ML-r2SCAN+rVV10 with HSE06 band edges gives a film of Ni (001) on Nb2O5 (110) an Ec − EF at the interface of 1.0 eV. ML-r2SCAN+rVV10 with HSE06 band edges gives a film of Zr (0001) on La2SiO5 (−101) an Ec − EF at the interface of 1.7 eV.